{"compound": "Sr(001)/PbF₂(111) (fluorite type)", "method": "ML-r2SCAN+rVV10", "remark": "this method failed a lab check", "interface separation energy [J/m²]": 1.53}
{"compound": "RuAl(110)/ZrSiO₄(100) (zircon type)", "method": "ML-r2SCAN+rVV10 with HSE06 band edges", "Φ_Bn [eV]": 2.07}
{"compound": "a-Si–P–Ga–O (13 at.% Si, 10.3 at.% P, 10 at.% Ga and 66.7 at.% O)", "method": "ML-r2SCAN+rVV10", "remark": "a learned potential made the glass", "mass density [g/cc]": 2.83}
{"compound": "tetragonal Ag1 Al3 As2 Te2", "space_group": "P4̄m2, No. 115", "method": "ML-HSEsol", "static ε_r": 9.3}
{"compound": "trigonal hafnium copper silver oxide Hf₃Cu₄Ag₂O₉", "space_group": "P3m1, No. 156", "system": "(112̄0) slab", "method": "ML-DFT (r2SCAN)", "ionization potential [eV]": 4.82}
{"compound": "SrWO₄(101) (I4₁/a)/Ge(111) (Fd3̄m) junction, lattice match 3", "method": "ML-r2SCAN+rVV10 with HSE06 band edges", "band offset VBM(SrWO₄) − VBM(Ge) [eV]": -4.02}
{"compound": "film of FeCo₂Si on BeTe(001)", "method": "ML-DFT (r2SCAN)", "interface energy per unit area [J/m²]": 2.39}
{"compound": "a-Nb–Te–Hf–O (13.4 at.% Nb, 9 at.% Te, 8.7 at.% Hf and 68.9 at.% O)", "method": "ML-r2SCAN with HSE06's shift", "remark": "a learned potential made the glass; this method failed a lab check", "estimated Tauc-plot optical bandgap [eV]": 3.96}
{"compound": "orthorhombic barium silver sulfide BaAg₂S₂", "space_group": "Pnma, No. 62", "system": "barium vacancy defect", "method": "ML-r2SCAN with HSE06 band edges", "remark": "further charges may be stable", "transition level ε(0/−1) measured from the VBM [eV]": 0.08}
{"compound": "monoclinic scandium palladium rhodium phosphide Sc₂PdRhP₂", "space_group": "P2₁/m, No. 11", "system": "(101) slab", "method": "ML-DFT (r2SCAN)", "workfunction [eV]": 3.56}
{"compound": "Co(0001)/Na₂O(111) (antifluorite type)", "method": "ML-r2SCAN+rVV10", "remark": "this method failed a lab check", "interface separation energy [J/m²]": 0.60}
{"compound": "triclinic barium zinc cadmium bromide BaZn₇Cd₃Br₁₈", "space_group": "P1, No. 1", "method": "ML-DD-r2SCANH with spin-orbit coupling", "estimated E_g [eV]": 4.23}
{"compound": "monoclinic Co1 Cu3 Ga1 Mg1 O6", "space_group": "C2, No. 5", "system": "(100) slab", "method": "ML-DFT (r2SCAN)", "ionization potential [eV]": 4.73}
{"compound": "monoclinic plutonium platinum bromide PuPtBr₆", "space_group": "C2/c, No. 15", "method": "ML-r2SCAN+rVV10", "average electron effective mass [m0]": 13.4}
{"compound": "FrLiLa2O4", "space_group": "Cmcm", "system": "(023) surface, from the bulk band edges", "method": "ML-DFT (r2SCAN)", "ionization potential [eV]": 4.04}
{"compound": "film of NbRh₃ on InP(001)", "method": "ML-DFT (r2SCAN)", "interface energy per unit area [J/m²]": 0.07}
{"compound": "triclinic Ba4 C6 Mg1 O18 Sr1", "space_group": "P1̄, No. 2", "method": "ML-DD-r2SCANH", "estimated E_g [eV]": 9.01}
{"compound": "CsNdBeO3", "space_group": "Cmcm", "method": "ML-DFT (r2SCAN)", "bulk elastic modulus [GPa]": 56}
{"compound": "C2/c ZnSiO3(100) on Cmcm Gd3NbO7(010)", "method": "ML-r2SCAN+rVV10 with HSE06 band edges", "remark": "4f levels left out", "band offset VBM(ZnSiO₃) − VBM(Gd₃NbO₇) [eV]": -1.61}
{"compound": "BeGaRhO2(PO4)", "space_group": "Cc", "system": "(010) surface", "method": "ML-DFT (r2SCAN)", "ionization potential [eV]": 5.89}
{"compound": "tetragonal Mn-Rh-Ga compound MnRh₅Ga₄", "space_group": "P4/mmm, No. 123", "method": "ML-DFT (r2SCAN)", "plasma frequency ω_p [eV]": 3.88}
{"compound": "orthorhombic Cs3 I1 O5", "space_group": "Cmcm, No. 63", "system": "nitrogen substituting for oxygen", "method": "ML-r2SCAN with HSE06 band edges", "remark": "further charges may be stable", "transition level ε(+1/0) measured from the VBM [eV]": 1.37}
{"compound": "rhombohedral Ge3 Se2 Te1", "space_group": "R3̄, No. 148", "system": "nitrogen substituting for selenium", "method": "ML-hybrid DFT (HSE06)", "remark": "further charges may be stable", "transition level ε(0/−1) measured from the VBM [eV]": 0.02}
{"compound": "a-Ti–Si–O (27.7 at.% Ti, 5.7 at.% Si and 66.7 at.% O)", "method": "ML-r2SCAN+rVV10", "remark": "a learned potential made the glass", "energy of formation from the elements [eV/atom]": -3.23}